Learned estimates of DFT results for possibly hypothetical materials (not calculations)

When the GaSe monolayer/NbSe₂ interface is calculated with ML-r2SCAN+rVV10, the Wad (unrelaxed) is 0.26 J m-2.
We ran ML-r2SCAN+rVV10 on the MoSSe monolayer (Se side down)/Ni(100) interface and found that its Wad (unrelaxed) is 1.45 J m-2.
When the HfSe₂ monolayer/NbSe₂ interface is calculated with ML-r2SCAN+rVV10, the Wad (unrelaxed) is 0.26 J m-2.
We ran ML-r2SCAN+rVV10 on the PdSe₂ monolayer/Rh(111) interface and found that its Wad (unrelaxed) is 2.66 J m-2.
When monolayer MoSi2N4 on Tl(0001) is calculated with ML-r2SCAN+rVV10, the Wad (unrelaxed) is 0.33 J m-2.
We ran ML-r2SCAN+rVV10 on the Bi₂Se₃ monolayer/TaN(100) interface and found that its Wad (unrelaxed) is 2.72 J m-2.
We ran ML-r2SCAN+rVV10 on monolayer ZrNCl on Pd(111) and found that its Wad (unrelaxed) is 0.49 J m-2.
We ran ML-r2SCAN+rVV10 on the InSe monolayer/Os(0001) interface and found that its Wad (unrelaxed) is 2.15 J m-2.
We ran ML-r2SCAN+rVV10 on the WSe₂ monolayer/PtTe interface and found that its Wad (unrelaxed) is 0.33 J m-2.
We ran ML-r2SCAN+rVV10 on the GeSe monolayer/HfN(100) interface and found that its Wad (unrelaxed) is 1.68 J m-2.
When the h-BN monolayer/Ru(101̄0) interface is calculated with ML-r2SCAN+rVV10, the Wad (unrelaxed) is 0.74 J m-2.
When the arsenene monolayer/Au(110) interface is calculated with ML-r2SCAN+rVV10, the Wad (unrelaxed) is 1.00 J m-2.
When the MoSi₂N₄ monolayer/TiN(110) interface is calculated with ML-r2SCAN+rVV10, the Wad (unrelaxed) is 0.76 J m-2.
When monolayer MoS2 on Zn(0001) is calculated with ML-r2SCAN+rVV10, the Wad (unrelaxed) is 0.47 J m-2.
When the ZrSe₂ monolayer/Mg(101̄0) interface is calculated with ML-r2SCAN+rVV10, the Wad (unrelaxed) is 0.80 J m-2.
When the antimonene monolayer/Ir(110) interface is calculated with ML-r2SCAN+rVV10, the Wad (unrelaxed) is 3.72 J m-2.
We ran ML-r2SCAN+rVV10 on the MoTe₂ monolayer/In(101) interface and found that its Wad (unrelaxed) is 0.45 J m-2.
When the HfS₂ monolayer/NbN(100) interface is calculated with ML-r2SCAN+rVV10, the Wad (unrelaxed) is 1.54 J m-2.
We ran ML-r2SCAN+rVV10 on the PbI₂ monolayer/Cr(110) interface and found that its Wad (unrelaxed) is 2.32 J m-2.
We ran ML-r2SCAN+rVV10 on the Bi₂Se₃ monolayer/Mg(101̄0) interface and found that its Wad (unrelaxed) is 1.86 J m-2.
When the GaTe monolayer/ZrC(100) interface is calculated with ML-r2SCAN+rVV10, the Wad (unrelaxed) is 0.44 J m-2.
We ran ML-r2SCAN+rVV10 on the GaS monolayer/VN(100) interface and found that its Wad (unrelaxed) is 0.49 J m-2.
We ran ML-r2SCAN+rVV10 on the PbI₂ monolayer/Ag(111) interface and found that its Wad (unrelaxed) is 0.40 J m-2.
We ran ML-r2SCAN+rVV10 on the GeSe monolayer/Ti(0001) interface and found that its Wad (unrelaxed) is 5.00 J m-2.